ML estimates for possibly hypothetical materials (not first-principles results).

compound	functional	remark	result
Hf3Si/a-HfSiO4 gate stack, interfacial oxygen 4.5 nm⁻²	ML-r²SCAN	a learned potential made the glass; this method failed a lab check	Φm,eff 3.94 eV
largely disordered Sc3Cu on amorphous ZrO2 with 2 O/nm² between them	ML-r²SCAN	a learned potential made the glass	unrelaxed W_sep 4.97 J/m^2
amorphous Bi27As13Sb10Se50 (at.%)	ML-r²SCAN+D3	a learned potential made the glass	estimated Eg excluding tail states 1.44 eV
AlAs0.5625P0.4375/Al0.25Ga0.75As0.9375P0.0625 on Al0.4375Ga0.5625P(001)	ML-HSE06 + SOC	this method failed a lab check	band offset VBM(first layer) − VBM(second layer) -0.69 eV